Predictions of a model fitted to DFT for possibly hypothetical materials

| Compound | Space group | Case | Functional | Result |
|---|---|---|---|---|
| NdGd3Mn3O9 | Fm-3m, cubic | evaluated at temperature T = 300 K | ML-r2SCAN meta-GGA | κL (isotopically pure) 2.99 W m⁻¹ K⁻¹ |
| Sc2CF2 | R-3m, rhombohedral | evaluated at temperature T = 300 K | ML-r2SCAN+rVV10 | κL (isotopically pure) 13.5 W m⁻¹ K⁻¹ |
| Rb2HfCl4F2 | C2/m | - | ML-r2SCAN meta-GGA | isotropic average of the lattice thermal conductivity tensor at room temperature without isotopic disorder (phonon Boltzmann equation, r2SCAN meta-GGA) 0.62 W m⁻¹ K⁻¹ |
| Cu2LaRuO6 | P-1, triclinic | evaluated at temperature T = 300 K | ML-r2SCAN meta-GGA | κL (isotopically pure) 4.5 W m⁻¹ K⁻¹ |
| Yb2Pd2O7 | Fd-3m, cubic | evaluated at temperature T = 300 K | ML-r2SCAN meta-GGA | κL (isotopically pure) 12.3 W m⁻¹ K⁻¹ |
| Ag4B9Se9 | P-1, triclinic | - | ML-r2SCAN meta-GGA | isotropic average of the lattice thermal conductivity tensor at room temperature without isotopic disorder (phonon Boltzmann equation, r2SCAN meta-GGA) 0.55 W m⁻¹ K⁻¹ |
| LuHf2O5I | P21/c, monoclinic | - | ML-r2SCAN meta-GGA | isotropic average of the lattice thermal conductivity tensor at room temperature without isotopic disorder (phonon Boltzmann equation, r2SCAN meta-GGA) 4.5 W m⁻¹ K⁻¹ |
| Ir3BaGaO7 | P63, hexagonal | evaluated at temperature T = 300 K | ML-r2SCAN meta-GGA | κL (isotopically pure) 5.9 W m⁻¹ K⁻¹ |
| Mg2Nb3NiO12 | R-3m, rhombohedral | evaluated at temperature T = 300 K | ML-r2SCAN+rVV10 | κL (isotopically pure) 3.6 W m⁻¹ K⁻¹ |
| BaCr2Cl3 | R-3m, rhombohedral | evaluated at temperature T = 300 K | ML-r2SCAN meta-GGA | κL (isotopically pure) 1.33 W m⁻¹ K⁻¹ |
| Al2PoGeO4F6 | Pnma, orthorhombic | evaluated at temperature T = 300 K | ML-r2SCAN meta-GGA | κL (isotopically pure) 5.5 W m⁻¹ K⁻¹ |
| La2AlRhO6 | Pmc21, orthorhombic | temperature: 300 | ML-r2SCAN meta-GGA | isotropic average of the lattice thermal conductivity tensor at room temperature without isotopic disorder (phonon Boltzmann equation, r2SCAN meta-GGA) 4.4 W m⁻¹ K⁻¹ |